Estimates only: a machine-learned model predicted what each named method would give, and no value below is a calculation or measurement. Some random noise has been added.

Estimated r2SCAN segregation energy (best interface site versus semiconductor bulk, negative values favour pile-up) for the N_Ge substitutional defect at the Ge(110) face beneath a layer of Zr5Si3 (Mn5Si3 type) (remark: an idealized interface): -3.0 eV.
What does estimated HSE06 give for the pairwise binding energy of the first-neighbour pair formed by a single W atom replacing Zn and Sr at a site normally held by Ga in InGaZnO4 (P2/m) (remark: all defects neutral)? 4.0 eV.
As for a dopant-vacancy complex of composition STe2V in silicon (remark: all defects neutral), the total vacancy-dopant binding energy with estimated HSE06 comes out at about 8.6 eV.
Property: defect-defect binding energy; system: the Ga_Zn substitutional defect directly beside a vacancy on the S sublattice in ZnS (remark: all defects neutral); estimated HSE06 value: 1.44 eV.
We report the estimated HSE06 incremental interstitial binding energy for one Au atom in an interstitial position attached to the dopant-decorated vacancy In2V in Ge (Fd-3m) (remark: all defects neutral) as about 3.7 eV.
The table lists the estimated r2SCAN interfacial dopant segregation energy for Ge at a site normally held by Si at the buried interface of ScAl3 (Cu3Au type)-covered Si(110) (remark: an idealized interface) as 0.0 eV.
Applied to vanadium at an interstitial site at the interface of Si(110) with an overlayer of V3Sn (remark: an idealized interface), estimated r2SCAN gives the interfacial dopant segregation energy as about -2.6 eV.
Evaluating the pair binding energy for a single Cr atom replacing Ge and substitutional Fe on the Ge site in adjacent positions in the Ge (Fd-3m) lattice (remark: all defects neutral) with estimated HSE06 gives 1.7 eV.
Within the estimated HSE06 approximation, the binding energy (cost of moving the two defects far apart, all species neutral) for As on the N sublattice in the first coordination shell of an extra vanadium atom between lattice sites in bulk hexagonal BN takes the value 0.84 eV.
The predicted stepwise interstitial binding energy for the defect in Si made by adding Co at an interstitial site to a cluster of two Sn substituted next to a vacancy (remark: all defects neutral), using estimated HSE06, is about 2.44 eV.
Applied to substitutional Sn in the interfacial region of Mo/Si(110) (remark: an idealized interface), estimated r2SCAN gives the segregation energy as -0.2 eV.
The estimated r2SCAN+rVV10 functional places the film-substrate work of separation (including relaxation, with the impurity remaining on the surface where it is more stable) for β-YF3-type YF3(001) coated with Pb(001), with Cr at an areal density of 8.4 nm^-2 at the boundary (remark: this method failed a lab check: a work of adhesion's change between two substrates) at about 0.5 J/m2.
Density functional theory with estimated r2SCAN+rVV10 puts the relaxed work of adhesion for an interface holding B impurities at 1.4e15 cm⁻² between Bi(0001) and V-ended aluminium diboride-type VB2(0001) (remark: this method has passed no lab check, and failed one on pairs that react) at 0.8 J/m².
The short answer is that the estimated r2SCAN impurity-modified work of separation for W(110) on TiC(110) (rock salt structure) with 3/4 ML of C between them (remark: not checked against measurements) is about 3.9 J/m².
The short answer is that the estimated HSE06 capture energy (drop in energy on adding one neutral interstitial to the neutral cluster) for a vacancy decorated with one B on adjacent substitutional sites in silicon after capturing an interstitial Cl atom is 4.2 eV.
With the estimated r2SCAN functional, the best-site segregation energy (interface minus semiconductor interior) for one Sn atom in place of a host Si atom at the interface of Si(001) with an overlayer of amorphous ErLaO3 (remark: an idealized interface; a learned potential made the glass) works out to 0.4 eV.
The estimated HSE06 result for the defect-defect binding energy of the Cl_O substitutional defect adjacent to the H_i defect in cuprite Cu2O (remark: all defects neutral) is 1.4 eV.
